Surrogate-model predictions

{"formula": "Nb4AlC3 (0001) on a HoMg (100) substrate", "xc": "ML-r2SCAN+rVV10", "W_sep [J m-2]": 3}
{"formula": "P21/m TaSe3(10-2) on P6/mmm ThNi2(0001)", "xc": "ML-r2SCAN+rVV10", "W_sep [J m-2]": 2.1}
{"formula": "TiC (100) on a CaIr2P2 (10-10) substrate", "xc": "ML-r2SCAN+rVV10", "remark": "this method failed a lab check: work of separation", "W_sep [J m-2]": 1.7}
{"formula": "ScGe (111) on a cubic ZnS (100) substrate", "xc": "ML-r2SCAN+rVV10", "remark": "this method failed a lab check: work of separation", "W_sep [J m-2]": 1}
{"formula": "NiAl(110) on VSi2(0001) (C40 structure)", "xc": "ML-r2SCAN+rVV10", "remark": "this method has passed no lab check, and failed one on pairs that react", "W_sep [J m-2]": 3.3}
{"formula": "Fm-3m SrCl2(111) on Cmcm Sr3Sn2O7(100)", "xc": "ML-r2SCAN+rVV10", "W_sep [J m-2]": 0.4}
{"formula": "Li (110) on a TiSi2 (021) (Cmcm) substrate", "xc": "ML-r2SCAN+rVV10", "W_sep [J m-2]": 2.2}
{"formula": "SrAg5 (11-21) on an AlGaN2 (100) [wurtzite (11-20)] substrate", "xc": "ML-r2SCAN+rVV10", "remark": "this method failed a lab check: work of separation", "W_sep [J m-2]": 1.4}
{"formula": "Zr5Al3C (10-10) on a V (100) substrate", "xc": "ML-r2SCAN+rVV10", "W_sep [J m-2]": 3.5}
{"formula": "MnPt (001) on a ScPd3 (111) substrate", "xc": "ML-r2SCAN+rVV10", "W_sep [J m-2]": 3.4}
{"formula": "GaSb (110) on a CsF (100) substrate", "xc": "ML-r2SCAN+rVV10", "W_sep [J m-2]": 0.2}
{"formula": "CuAu3 (100) on a SiSe2 (010) substrate", "xc": "ML-r2SCAN+rVV10", "remark": "this method failed a lab check: work of separation", "W_sep [J m-2]": 0.6}
{"formula": "PdTe (10-10) on a FeNi3 (111) substrate", "xc": "ML-r2SCAN+rVV10", "W_sep [J m-2]": 2.3}
{"formula": "Sn(100) on Zr-ended ZrB2(0001) (aluminium diboride structure)", "xc": "ML-r2SCAN+rVV10", "remark": "this method has passed no lab check, and failed one on pairs that react", "W_sep [J m-2]": 3.3}
{"formula": "Ir2P (100) on a PrPt2 (100) substrate", "xc": "ML-r2SCAN+rVV10", "W_sep [J m-2]": 4.3}
{"formula": "Ta (110) on a Cr5B3 (101) substrate", "xc": "ML-r2SCAN+rVV10", "W_sep [J m-2]": 5.8}
{"formula": "Cd (0001) on an Al-terminated Ti2AlC (0001) (211 MAX structure) substrate", "xc": "ML-r2SCAN+rVV10", "remark": "this method has passed no lab check, and failed one on pairs that react", "W_sep [J m-2]": 1.4}
{"formula": "WSi2 (101) on a SnSe (010) (Cmcm) substrate", "xc": "ML-r2SCAN+rVV10", "remark": "this method failed a lab check: work of separation", "W_sep [J m-2]": 0.8}
{"formula": "Pnma CuSbS2(001) on Cmcm BaCu4S3(011)", "xc": "ML-r2SCAN+rVV10", "W_sep [J m-2]": 0.7}
{"formula": "MgRh2O4 (110) on a MgH2 (100) substrate", "xc": "ML-r2SCAN+rVV10", "W_sep [J m-2]": 2.8}
{"formula": "Nb3Au (111) on an Y4C5 (010) substrate", "xc": "ML-r2SCAN+rVV10", "W_sep [J m-2]": 3.9}
{"formula": "P42/mnm NiF2(110) on Fm-3m KCl(100)", "xc": "ML-r2SCAN+rVV10", "W_sep [J m-2]": 0.4}
{"formula": "Ti2O (0001) on an A15 W (110) substrate", "xc": "ML-r2SCAN+rVV10", "W_sep [J m-2]": 5.4}
{"formula": "Cu2CdSnTe4 (001) on a Cu2ZnSiTe4 (001) substrate", "xc": "ML-r2SCAN+rVV10", "W_sep [J m-2]": 0.6}